Output of a DFT surrogate for materials that may not exist (not calculations).

1. HgSc2Se4 [Fd-3m], scandium-on-mercury antisite defect, in the growth that favours it most: ML-r2SCAN with HSE06 band edges (remark: further charges may be stable) ΔH_f (E_F = E_VBM + E_g/2) 0.26 eV
2. β-ZrNCl, aluminum substituting for zirconium, in the growth that favours it most: ML-r2SCAN+rVV10 with HSE06 band edges (remark: further charges may be stable) ΔH_f (E_F = E_VBM + E_g/2) 2.10 eV
3. NaAgZnTe2 [P3m1], actinium interstitial defect: an ML model of the study of a defect (r2SCAN, against HSE06's band edges) (remark: further charges may be stable) energy of formation of the defect with the Fermi energy at the gap centre, in the growth limit that favours it 3.62 eV
4. La2Si2O7 [Fd-3m], La on Si's site, in the growth that favours it most: ML-r2SCAN with HSE06 band edges (remark: further charges may be stable) ΔH_f (E_F = E_VBM + E_g/2) 2.38 eV
5. AgCuCdSiS4 [I-4], chromium substituting for cadmium, in the growth that favours it most: ML-r2SCAN with HSE06 band edges (remark: further charges may be stable) ΔH_f (E_F = E_VBM + E_g/2) 0.98 eV
6. HgCd2S3 [Cc], tin substituting for cadmium: an ML model of the study of a defect (r2SCAN+rVV10, against HSE06's band edges, with one trapped carrier's self-interaction removed) (remark: further charges may be stable) energy of formation of the defect with the Fermi energy at the gap centre, in the growth limit that favours it 0.04 eV
7. InGa2AlAs4 [I-42m], hydrogen interstitial defect: an ML model of the study of a defect (r2SCAN+rVV10, against HSE06's band edges) (remark: further charges may be stable) energy of formation of the defect with the Fermi energy at the gap centre, in the growth limit that favours it 2.01 eV
8. BaSe [Fm-3m], nitrogen substituting for selenium, in the growth that favours it most: ML-r2SCAN+rVV10 with HSE06 band edges (remark: further charges may be stable) ΔH_f (E_F = E_VBM + E_g/2) 1.84 eV